# Properties predicted by machine learning for materials that may not exist

Q: What does ML-DFT-r2SCAN give for O3 Pd1 Se1 (P21/c)?
A: The estimated energy gap is 1.40 eV.

Task: estimate the ML-DFT-r2SCAN result for a neutral Al monovacancy in ScRhInAl4 intermetallic (P4/mmm) (μ_Al at the Al-rich limit).
Answer: formation energy 1.59 eV

Task: estimate the ML-DFT-r2SCAN result for CsZn4P3 (R-3m).
Answer: effective hole mass 0.58 m_e

Task: estimate the ML-r2SCAN+rVV10 result for a-Hf0.72B0.28O0.155N1.137 (remark: a learned potential made the glass).
Answer: Young modulus 168 GPa

Task: estimate the ML-r2SCAN on a learned potential's paths result for Zn interstitial migration in In1 P1 Te1 Zn1 (R3m) (ion charge: 3, path: the easiest).
Answer: barrier height for migration 0.56 eV

Task: estimate the ML model of the study of adsorption in HSE06+D4 (starting from r2SCAN's structures) result for the (111) surface plane of YCu4Al intermetallic (F-43m).
Answer: ΔE_ads(CO) at the HSE06-D4 level -1.70 eV

Task: estimate the ML-RPBE result for the (100) surface plane of Y4CoAu intermetallic (C2/c).
Answer: E_ads(H) from RPBE -0.81 eV

Q: What does ML-DFT-r2SCAN give for V2CuGe6 (vanadium copper germanide) (C222)?
A: The estimated energy gap is 0.00 eV.

Q: What does ML-r2SCAN+rVV10 give for As1 Bi2 Br18 Cs4 Na3 Rb2 (R3m)?
A: The m_e* is 0.76 m_e.

Q: What does ML-r2SCAN with HSE06 band edges give for a Sr monovacancy in SrC2 (strontium carbide) (Cmce) (at the allowed chemical potentials that minimize its formation energy) (remark: further charges may be stable)?
A: The defect formation energy E^f for a mid-gap Fermi level is 3.81 eV.

Task: estimate the ML-DFT-HSE06 result for InSnVF6 (P1).
Answer: high-frequency dielectric constant 3.14

Task: estimate the ML-DFT-HSE06 result for CsK2Ho(PO4)2 (P-3m1) (remark: 4f levels left out).
Answer: estimated energy gap 6.81 eV

Task: estimate the ML-DFT-r2SCAN result for amorphous 55ZnO–21WO3–15SiO2–9TeO2 (mol%) (remark: a learned potential made the glass).
Answer: static dielectric constant 11.1

Q: What does ML-r2SCAN+rVV10 with HSE06 band edges give for P63/mmc Al5C3N(0001) on I-42d CuGaS2(101)?
A: The VBM of Al5C3N relative to CuGaS2 is 0.20 eV.

Task: estimate the ML-DFT-r2SCAN result for a-Si0.5Y0.25Mg0.25O1.46N0.11 (remark: a learned potential made the glass).
Answer: estimated energy gap including band tails 4.01 eV

Task: estimate the ML-DFT-r2SCAN result for Co3IrPt4 intermetallic (P-3m1).
Answer: G-modulus 104 GPa

Task: estimate the ML-HSE06 on a learned potential's paths result for Ba migration by the vacancy mechanism in BaTi4O9 (Pmmn) (charge: 2, path: the easiest).
Answer: barrier height for migration 1.38 eV

Task: estimate the ML-DFT-r2SCAN result for LaHfVO6 (lanthanum hafnium vanadium oxide) (P312).
Answer: low-frequency dielectric constant 55.2

Q: What does ML-DFT-r2SCAN give for BaY2B18 (P4/mmm)?
A: The bulk modulus B_0 is 168 GPa.

Task: estimate the ML-DFT-r2SCAN result for the (001) surface plane of Ag10Ni7Ti12O36 (silver nickel titanium oxide) (C2/m).
Answer: E_vac − E_VBM 4.54 eV

Task: estimate the ML model of the study of adsorption in HSE06+D4 (starting from r2SCAN's structures) result for the (12-32) B14 Ba6 O42 Tc1 Zr7 surface (R-3).
Answer: F adsorption energy (HSE06+D4) -1.09 eV

Q: What does ML-DFT-HSE06 give for Y3ScTe4 (Cmmm)?
A: The estimated energy gap is 0.00 eV.

Q: What does ML-r2SCAN with HSE06 band edges give for Ti3SiC2/BeTe(110) (remark: this method failed a lab check)?
A: The n-SBH is 1.52 eV.

Q: What does ML-PBEsol+U give for Tl2WO6 (thallium tungsten oxide) (P4/mnc)?
A: The low-frequency dielectric constant is 41.3.

Q: What does ML-DFT-r2SCAN give for a neutral Cu vacancy in Al16CuRh3 (P4/mmm) (Cu-rich)?
A: The formation energy is 0.62 eV.

Task: estimate the ML-r2SCAN+D3 result for a-Si13Te87 (remark: a learned potential made the glass).
Answer: formation energy E_f 0.08 eV per atom

Task: estimate the ML model of the study of a defect (r2SCAN+rVV10, against HSE06's band edges) result for Ni at the Ta position in As3 Ba3 O1 Ta1 (Pnma) (remark: further charges may be stable).
Answer: defect formation energy for a midgap Fermi level, minimized over the allowed atomic chemical potentials 2.48 eV

Task: estimate the ML-r2SCAN+rVV10 result for CoF2(100) on a BaSe(100) substrate (remark: this method failed a lab check).
Answer: work per unit area to separate the interface into two free surfaces 0.73 J/m²

Task: estimate the ML-r2SCAN+rVV10 result for FeIrBi6 (C2/m).
Answer: formation enthalpy 0.07 eV per atom

Q: What does ML-DFT-r2SCAN give for the (130) surface plane of Zr5N4 (zirconium nitride) (I4/m)?
A: The electron work function is 2.67 eV.

Q: What does ML-DFT-PBEsol give for the (110) surface of DyCr2Si2 (I4/mmm)?
A: The electron work function is 3.87 eV.

Q: What does ML-r2SCAN with HSE06 band edges give for Hf3Si2/F-terminated diamond(001) (remark: this method failed a lab check)?
A: The n-SBH is 0.50 eV.